# Output of a DFT surrogate

We ran ML-r2SCAN meta-GGA on IrReYbSr$_2$O$_8$ (P4/mmm) and found that its formation energy per atom is -2.4 eV atom⁻¹.
We ran ML-r2SCAN+rVV10 on a-SnO$_2$-In$_2$O$_3$-Ga$_2$O$_3$ (molar ratio 60.1:28.7:11.2) (remark: a learned potential made the glass) and found that its mass density ρ$_m$ is 6.6 g/cm^3.
We ran ML-r2SCAN+rVV10 on Os(0001) on Si2N2O(010) (sinoite structure) (remark: this method failed a lab check) and found that its reversible work per unit area to separate the interface into two free surfaces is 2.4 J/m^2.
When the Co-Ir-Zn compound Co$_4$Ir$_5$Zn (P4/mmm) is calculated with ML-r2SCAN meta-GGA, the unscreened plasma frequency is 5.4 eV.
We ran ML-HSE06 hybrid DFT on the magnesium lead selenide Mg$_2$PbSe$_4$ (P2$_1$/c) and found that its estimated band gap is 1.3 eV.
When Si$_{1-x}$Ge$_x$ (x = 0.90625)/Si$_{1-x}$Sn$_x$ (x = 0.0625), pseudomorphic on Al$_{0.5}$Ga$_{0.5}$P(001) is calculated with ML-HSE06+SOC (remark: this method failed a lab check), the CBO (Si$_{0.9375}$Sn$_{0.0625}$ relative to Si$_{0.09375}$Ge$_{0.90625}$) is -0.4 eV.
We ran ML-r2SCAN meta-GGA on CdTl$_2$GeS$_4$ (I-42m) and found that its high-frequency dielectric constant is 7.1.
We ran ML-r2SCAN meta-GGA on Ca4Ti3TaSc8 (Cm) and found that its unscreened plasma frequency is 1.4 eV.
When Sc6PtAs2S3 (C2/m) is calculated with ML-r2SCAN+rVV10 (remark: without LO-TO splitting), the highest-frequency Γ mode without LO–TO splitting is 323 cm⁻¹.
When iridium containing dissolved cadmium at 400 kelvin is calculated with ML-r2SCAN meta-GGA, the ΔG$_{seg}$ at grain boundaries is -0.8 eV.
We ran ML-r2SCAN meta-GGA on the Mg-Ti-Ga-Au compound Mg$_2$Ti$_4$Ga$_3$Au$_{24}$ (P4/mbm) and found that its shear modulus is 28 GPa.
We ran ML-HSE06+SOC on In0.8125Ga0.1875P/In0.6875Ga0.3125P on AlAs(001) (remark: this method failed a lab check) and found that its CBO (In$_{0.6875}$Ga$_{0.3125}$P relative to In$_{0.8125}$Ga$_{0.1875}$P) is 0.1 eV.
We ran ML-r2SCAN+rVV10 on ZnBr2·3H2O (P-1) and found that its hole mass is 4 mₑ.
We ran ML-r2SCAN meta-GGA on a dilute Sr solute in elemental gallium (P6$_3$/mmc) and found that its heat of solution ΔH$_{sol}$ from the pure element is 0.1 eV.
When LaMg2Nb2PbO10 (Cc) is calculated with ML-HSE06 hybrid DFT, the estimated band gap is 1.8 eV.
When a (001) slab of Ru$_5$SiB$_2$ (I4/mcm) is calculated with ML-r2SCAN meta-GGA, the specific surface energy is 2.4 J/m^2.
When Mo$_3$OCl$_5$ (C2/m) is calculated with ML-PBEsol+U, the high-frequency dielectric constant is 4.6.
We ran ML-HSE06+SOC on In0.4375Ga0.5625As0.875P0.125/Si0.53125Ge0.46875 on Ge(110) (remark: this method failed a lab check) and found that its VBO (In$_{0.4375}$Ga$_{0.5625}$As$_{0.875}$P$_{0.125}$ relative to Si$_{0.53125}$Ge$_{0.46875}$) is -0.1 eV.
We ran ML-r2SCAN with HSE06 band edges on Li vacancy in Li5TaO5 (C2/m) (in the growth that favours it most) (remark: further charges may be stable) and found that its defect formation energy E^f for a mid-gap Fermi level is 0.2 eV.
We ran ML-r2SCAN with HSE06 band edges on Nb$_{i}$ in strontium metaniobate (P6$_3$/mcm) (remark: further charges may be stable) and found that its ε(+/0) − E$_v$ is 4.1 eV.
We ran ML-r2SCAN meta-GGA on the Mn-Co-Pt compound MnCoPt$_3$ (Cmcm) and found that its estimated band gap is 0.0 eV.
When amorphous Ni47Al38Mg15 oxide is calculated with ML-r2SCAN+rVV10 (remark: a learned potential made the glass), the mass density ρ$_m$ is 4.0 g/cm^3.
When the (100) surface of Li3Pt2 (P4/mbm) is calculated with ML-r2SCAN meta-GGA, the specific surface energy is 1.0 J/m^2.
When the zinc beryllium selenide ZnBe$_2$Se$_3$ (I-4m2) (at T = 300 K) is calculated with ML-r2SCAN meta-GGA, the k$_L$ (no isotope scattering) is 27 W/(m·K).